Surrogate-model predictions

ML-estimated r2SCAN+rVV10 run on Au(001) on ZrSi(210) (FeB structure) (remark: this method has passed no lab check, and failed one on pairs that react) finished: work of separation W_sep = 2.7 J/m²
ML-estimated r2SCAN+rVV10 run on tetragonal Pt3Ge(101) on top of fcc Pd(110) finished: work of separation W_sep = 3.4 J/m²
ML-estimated r2SCAN+rVV10 run on tetragonal Mo5Si3(100) on top of hexagonal YCu5(10-10) finished: work of separation W_sep = 3.3 J/m²
ML-estimated r2SCAN+rVV10 run on cubic TiN(100) on top of rhombohedral NaRhO2(10-14) (remark: this method failed a lab check: work of separation) finished: work of separation W_sep = 3 J/m²